Properties predicted by machine learning for real and hypothetical materials (not first-principles results):

Within ML-DFT-r2SCAN, trigonal SnCaTeO₆ in #163 (remark: without LO-TO splitting) is found to have a highest Γ-point phonon frequency of 701 cm^-1.
Within ML-HSE06, on the structure from r2SCAN+rVV10, Na6Sn6O11 in P-1 is found to have a HSE06 electronic dielectric constant of 4.13.
amorphous Sc0.8Zr0.2O1.6 on GaSb was studied in ML-r2SCAN with hybrid band edges (remark: a learned potential made the glass; this method failed a lab check), where its CBO (barrier for electrons) equals 2.13 eV.
Pm-3m TmMg(100) on Fm-3m ZrO2(111) was studied in ML-r2SCAN+rVV10 with HSE06 band edges (remark: this method failed a lab check; 4f levels left out), where its φBn equals 0.63 eV.
A neutral O monovacancy (V(O)) in tetragonal WRuO₄N in #138 (O-rich) was studied in ML-DFT-r2SCAN, where its defect formation enthalpy ΔHf equals 3.79 eV.
orthorhombic ScAgF₄ in #63 was studied in ML-DFT-HSE06, where its predicted bandgap energy equals 4.56 eV.
the tetragonal Bi₂O₂Te(112)/cubic BaSnO₃(100) heterojunction was studied in ML-r2SCAN+rVV10 with HSE06 band edges, where its valence band lineup (Bi₂O₂Te measured from BaSnO₃) equals 2.35 eV.
In₀.₅₃Ga₀.₂₃Zn₀.₁₈Ge₀.₀₆Ox glass was studied in ML-DFT-r2SCAN (remark: a learned potential made the glass), where its zero-frequency dielectric constant equals 14.3.
Within ML-DFT-r2SCAN, rhombohedral Pd₁₂In₇AlMg₄ in #160 is found to have an electron-phonon resistivity at 300 K of 10.7 μΩ-cm.
A dilute Al solute in Y in Fm-3m was studied in ML-DFT-r2SCAN, where its enthalpy of solution from the pure element equals -0.68 eV.
Within ML-r2SCAN+rVV10 with HSE06 band edges, the Pt(111)/LaInO₃(100) interface is found to have a φBn of 2.15 eV.
Within ML-DFT-r2SCAN, monoclinic Al₁₅InSi₈Se₈ in #5 is found to have a compression modulus of 60 GPa.